## In<sub>0.125</sub>Al<sub>0.6875</sub>Ga<sub>0.1875</sub>N/In<sub>0.1875</sub>Al<sub>0.375</sub>Ga<sub>0.4375</sub>N grown on GaN(0001)
ML-HSE06 with spin–orbit coupling results
remark: this method failed a lab check
hole barrier from the first layer into the second: -0.28 eV

## rhombohedral Na<sub>3</sub>RuO<sub>6</sub> (R-3), neutral vacant oxygen site, O-rich limit
ML-r2SCAN results
defect formation energy: 0.23 eV

## 3C-SiC(110)–Mg<sub>3</sub>La interface
ML-r2SCAN with HSE06 band edges results
remark: this method failed a lab check
electron barrier: 0.57 eV

## amorphous 72.4Ta<sub>2</sub>O<sub>5</sub>-27.6ZnO (mol%)
ML-r2SCAN+rVV10 results
remark: a learned potential made the glass
Young's modulus: 93 GPa

## Li6Al2B4Te9Se3 (C2)
ML-r2SCAN results
remark: without LO-TO splitting
top optical phonon: 640 cm-1

## tetragonal TlZrO(AsO<sub>4</sub>) (P4<sub>1</sub>), (2 1 0) surface plane
ML-r2SCAN results
ionization energy: 6.10 eV

## β-HfNCl, for T = 300 K
ML-r2SCAN+rVV10 results
isotopically pure lattice thermal conductivity: 15.7 W/(m K)

## a-Fe<sub>71</sub>Si<sub>19</sub>N<sub>10</sub> (2.118 g/cm3)
ML-r2SCAN+rVV10 results
remark: a learned potential made the glass
Young's modulus: 169 GPa

## tetragonal CuInSiS<sub>4</sub> (I-4), fluorine at the sulfur position
ML-HSE06 results
remark: further charges may be stable
transition level above valence band (0/-1): 1.97 eV

## Zr<sub>22</sub>Fe<sub>36</sub>B<sub>29</sub>Al<sub>13</sub> metallic glass
ML-r2SCAN results
remark: a learned potential made the glass
density: 6.11 g/cm³

## rhombohedral CdGa<sub>4</sub>As<sub>4</sub>Se (R3m), arsenic on the selenium site
ML-r2SCAN+rVV10 with HSE06 band edges results
remark: further charges may be stable
transition level above valence band (0/-1): 0.09 eV

## monoclinic ScAgZn<sub>11</sub> (C2/m), (0 1 0) surface plane
an ML model of the study of adsorption in HSE06 (starting from r2SCAN's structures) results
adsorption energy of S by HSE06: -1.97 eV